# ML estimates (not simulated directly)

| compound | symmetry | system | theory | remark | result |
|---|---|---|---|---|---|
| Ni(111) on ZrO2-ended BaZrO3(001) (cubic perovskite structure) | - | - | ML-r²SCAN+rVV10 with HSE06 band edges | - | Schottky barrier Φn 1.85 eV |
| Cs4Na2BiSb | P-6m2 | - | ML-r²SCAN+rVV10 | - | electron effective mass 0.168 m0 |
| Bi(0001) on ZnTiO3(0001) (ilmenite structure) | - | - | ML-r²SCAN+rVV10 | this method failed a lab check | ideal work of separation (W_sep) 0.48 J/m^2 |
| amorphous Ta44Al32Si17Sr7 oxide | - | - | ML-r2SCAN | a learned potential made the glass | formation energy -3.04 eV/atom |
| cobalt(0001) coating on calcium titanate (001) | - | - | ML-r²SCAN+rVV10 | this method failed a lab check | ideal work of separation (W_sep) 1.29 J/m^2 |
| a-Ge23Mg49S28 | - | - | ML-r²SCAN with HSE06's shift | a learned potential made the glass; this method failed a lab check | predicted Tauc optical gap 1.82 eV |
| SrNbO3(100) [Pnma]/HgCdO2(100) [C2/m] | - | - | ML-r²SCAN+rVV10 | this method failed a lab check | separation work 2.46 J/m^2 |
| AlIn8P3S19 | P-31m | T = 300 K | ML-r²SCAN+rVV10 | - | isotopically pure lattice thermal conductivity 1.42 W/m-K |
| KSnIO6 | P6322 | at 300 K | ML-r2SCAN | - | isotopically pure lattice thermal conductivity 5.4 W/m-K |
| Pb6Li5 | C2/m | - | ML-optB86b-vdW | - | predicted energy gap 0.00 eV |
| TlDyTe4 | P4/nbm | - | ML-r2SCAN | - | hole effective mass 0.34 m0 |
| dicalcium germanide (001) [Pnma]/FeNi3(100) [Pm-3m] | - | - | ML-r²SCAN+rVV10 | this method failed a lab check | separation work 2.48 J/m^2 |
| Si0.28125Ge0.71875/Si0.15625Ge0.84375 on Si(001) | - | - | ML-HSE06 with spin–orbit coupling | this method failed a lab check | barrier height for electrons going from the first layer to the second layer 0.06 eV |
| TaSbO5 | Cc | - | ML-r2SCAN | - | r2SCAN electronic dielectric constant 4.39 |
| TiTa3C2As2 | P3m1 | - | ML-r2SCAN | - | ħω_p 4.35 eV |
| Na2Cu2SbMo3W9 | Pmm2 | (001) surface | ML-RPBE | - | DFT (RPBE) adsorption energy for N* 0.81 eV |